SbO2F in Pnna
functional: ML-HSE06
predicted band gap: 3.50 eV

Zr5Co4Ge (201) surface in C2/m
functional: ML-r2SCAN
work function: 3.59 eV

Ba2Li3Ga3Te6Se4 in Pna21
functional: ML-HSE06
formation energy: -1.05 eV/atom

Rb8CaMgW2O12 in Fddd
functional: ML-r²SCAN+rVV10
shear modulus: 28.6 GPa